Estimated by a model fitted to DFT

We ran estimated r2SCAN+rVV10 on P6/mmm NbB2(10-11) on P63/mmc Tl(0001) and found that its ideal work of separation (W_sep) is 1.31 J m⁻².
We ran estimated r2SCAN+rVV10 on a MgAg(100) (Pm3̄m)/HfGe₂(010) (Cmcm) junction and found that its ideal work of separation (W_sep) is 2.02 J m⁻².
When an Ag(110) (Fm3̄m)/VB₂(101̄2) (P6/mmm) junction is calculated with estimated r2SCAN+rVV10, the ideal work of separation (W_sep) is 2.63 J m⁻².
We ran estimated r2SCAN+rVV10 on a NaInSe₂(011̄2) (R3̄m)/BaS₃(100) (P4̄2₁m) junction and found that its ideal work of separation (W_sep) is 0.5 J m⁻².
We ran estimated r2SCAN+rVV10 on P63mc Ru7B3(10-10) on Fm-3m HoN(100) (remark: this method failed a lab check: work of separation) and found that its ideal work of separation (W_sep) is 3 J m⁻².
We ran estimated r2SCAN+rVV10 on the CoAl(110)–B-terminated W₂B(001) interface (remark: this method has passed no lab check, and failed one on pairs that react) and found that its separation work is 4.27 J m⁻².
We ran estimated r2SCAN+rVV10 on a Ta₂B(001) (I4/mcm)/PtSn(101̄0) (P6₃/mmc) junction and found that its ideal work of separation (W_sep) is 3.09 J m⁻².
When Pnnm Zr2Se(010) on Pnma SrCaSi(100) is calculated with estimated r2SCAN+rVV10 (remark: this method failed a lab check: work of separation), the ideal work of separation (W_sep) is 1.36 J m⁻².
We ran estimated r2SCAN+rVV10 on a Ti₄O₅(101) (I4/m)/TiGa₃(101) (I4/mmm) junction and found that its ideal work of separation (W_sep) is 2.97 J m⁻².
We ran estimated r2SCAN+rVV10 on a HfSiS(001) (P4/nmm)/Ir₂Si(100) (Pnma) junction and found that its ideal work of separation (W_sep) is 1.85 J m⁻².
When a LaTe(100) (Fm3̄m)/NaErS₂(0001) (R3̄m) junction is calculated with estimated r2SCAN+rVV10 (remark: this method failed a lab check: work of separation), the ideal work of separation (W_sep) is 0.74 J m⁻².
We ran estimated r2SCAN+rVV10 on a TbHg(110) (Pm3̄m)/Sr₂NBr(101̄1) (R3̄m) junction (remark: this method failed a lab check: work of separation) and found that its ideal work of separation (W_sep) is 1.02 J m⁻².
We ran estimated r2SCAN+rVV10 on a LaPd₃(111) (Pm3̄m)/Mo(110) (Im3̄m) junction and found that its ideal work of separation (W_sep) is 3.38 J m⁻².
We ran estimated r2SCAN+rVV10 on an Ir(100) (Fm3̄m)/BaSnF₆(101̄0) (R3̄) junction (remark: this method failed a lab check: work of separation) and found that its ideal work of separation (W_sep) is 0.42 J m⁻².
When a ThN(100) (Fm3̄m)/ZrSi₂(021) (Cmcm) junction is calculated with estimated r2SCAN+rVV10, the ideal work of separation (W_sep) is 2.01 J m⁻².
When the V(110)–rutile-structured SiO₂(100) interface is calculated with estimated r2SCAN+rVV10 (remark: this method failed a lab check: a work of adhesion's change between two substrates), the separation work is 1.69 J m⁻².
We ran estimated r2SCAN+rVV10 on an YGa₂(0001) (P6/mmm)/Y₅Ge₃(0001) (P6₃/mcm) junction and found that its ideal work of separation (W_sep) is 2.21 J m⁻².
We ran estimated r2SCAN+rVV10 on a SiO₂(110) (I4̄2d)/Ba₂ZnBi₂(010) (Ibam) junction and found that its ideal work of separation (W_sep) is 1.76 J m⁻².
When a ZrC(100) (Fm3̄m)/NdSe(100) (Fm3̄m) junction is calculated with estimated r2SCAN+rVV10, the ideal work of separation (W_sep) is 1.3 J m⁻².
We ran estimated r2SCAN+rVV10 on Fm-3m TiC(100) on Pm-3m HfRu(100) and found that its ideal work of separation (W_sep) is 3.51 J m⁻².
We ran estimated r2SCAN+rVV10 on P63/mmc Ti2InN(0001) on I4/mcm Hf2Ge(112) and found that its ideal work of separation (W_sep) is 4.1 J m⁻².
We ran estimated r2SCAN+rVV10 on a Pd₄Se(001) (P4̄2₁c)/Na₂Te(110) (Fm3̄m) junction (remark: this method failed a lab check: work of separation) and found that its ideal work of separation (W_sep) is 1.28 J m⁻².
We ran estimated r2SCAN+rVV10 on a NbAu₂(112̄0) (P6/mmm)/Pd(111) (Fm3̄m) junction and found that its ideal work of separation (W_sep) is 4.04 J m⁻².
We ran estimated r2SCAN+rVV10 on a Ba₃V₂O₈(011̄2) (R3̄m)/CuAlSe₂(110) (I4̄2d) junction and found that its ideal work of separation (W_sep) is 0.81 J m⁻².